Machine-learning estimates, not calculations

With ML-predicted r2SCAN, we obtain for silicon migration by the vacancy mechanism in GaP (F-43m) (zinc-blende, on P's site, paired with a vacancy of P, charge 0) a kinetic barrier to long-range diffusion of 2.72 eV. With estimated HSE06, we obtain for the Hf_C–V_C complex [+4] in SiC (P63mc) (4H) a kinetic barrier to long-range diffusion of 4.92 eV. Calculations on Al migration by the interstitial mechanism in SiGe (F-43m) (ordered zinc-blende, charge +3) with surrogate r2SCAN yield a migration enthalpy of 0.95 eV. With surrogate r2SCAN, we obtain for Si(Zr) diffusing via V(Zr) [-4] in ZrO2 (P42/nmc) (tetragonal) a rate-limiting migration barrier of 3.26 eV. Calculations on Ru_i in the +2 charge state in InP (F-43m) (zinc-blende) with ML-predicted r2SCAN yield a migration barrier of 1.37 eV. With estimated r2SCAN, we obtain for Cu_int, q = -1 in hexagonal La2O3 a migration barrier of 0.74 eV. Calculations on In on the Pt site paired with a Pt vacancy in Pt (fcc) with ML-estimated r2SCAN yield a migration energy of 1.64 eV. Calculations on S substituting W and migrating via a W vacancy in bcc W with ML-predicted r2SCAN yield a migration energy of 1.89 eV. Calculations on B substituting Cd and migrating via a Cd vacancy [-1] in zinc-blende CdTe with ML-predicted HSE06 yield a migration barrier of 2.17 eV. With surrogate r2SCAN, we obtain for mobile interstitial Pt, q = 0 in bixbyite Sc2O3 a migration enthalpy of 1.62 eV. With ML-predicted r2SCAN, we obtain for S atom at an interstitial site, q = -2 in BeO (wurtzite) a long-range migration barrier of 2.28 eV. Calculations on Ba migration by the vacancy mechanism in C (Fd-3m) (diamond-cubic, on C's site, paired with a vacancy of C, charge -2) with ML-r2SCAN yield a rate-limiting migration barrier of 8.85 eV. Calculations on the +2 state of mobile interstitial Ti in GaSb (zinc-blende) with surrogate r2SCAN yield a migration enthalpy of 1.26 eV. Calculations on Si_i carrying total charge +1 in Ge (diamond-cubic) with surrogate r2SCAN yield an energy barrier for diffusion (excluding formation) of 0.86 eV. With estimated HSE06, we obtain for interstitial Cd diffusion in SrTiO3 (I4/mcm) (tetragonal, charge 0) a migration barrier of 1.16 eV. Calculations on Fe on the Ti site paired with a Ti vacancy in charge state -3 in TiO2 (rutile) with ML-estimated r2SCAN yield a migration barrier of 1.83 eV. Calculations on the interstitial S atom carrying total charge +1 in ZnTe (zinc-blende) with estimated r2SCAN yield an energy barrier for diffusion (excluding formation) of 0.65 eV. With surrogate r2SCAN, we obtain for the -2 state of Nb(Ga) diffusing via V(Ga) in GaN (P63mc) (wurtzite) a diffusion barrier of 2.51 eV. Calculations on diffusing Ge interstitials in charge state +2 in BAs (F-43m) (zinc-blende) with ML-estimated r2SCAN yield a long-range migration barrier of 1.9 eV. With estimated HSE06, we obtain for the +3 state of La on interstitial sites in zinc-blende ZnSe a migration barrier of 1.32 eV. Calculations on In interstitial, q = +1 in monoclinic HfO2 with ML-predicted r2SCAN yield a kinetic barrier to long-range diffusion of 2.2 eV. With ML-r2SCAN, we obtain for migration of interstitial argon in Cu2O (Pn-3m) (cuprite, charge 0) a kinetic barrier to long-range diffusion of 0.36 eV. Calculations on migration of interstitial Cu in MgO (Fm-3m) (rock-salt, charge -1) with ML-predicted r2SCAN yield a migration barrier of 0.74 eV. Calculations on Se migration by the vacancy mechanism in Al2O3 (R-3c) (corundum, on O's site, paired with a vacancy of O, charge +2) with ML-r2SCAN yield a migration barrier of 2.78 eV.